Neural-network predictions (not simulated directly)

Q: What does ML-DFT-r2SCAN give for Y$_{2}$Be$_{9}$ZnSiAs$_{6}$N$_{4}$ (P$\bar{1}$, no. 2)?
A: The shear modulus G is 69 GPa.

Task: estimate the ML-DFT-HSE06 result for PbV$_{12}$O$_{30}$ (P1, no. 1).
Answer: predicted energy band gap 1.21 eV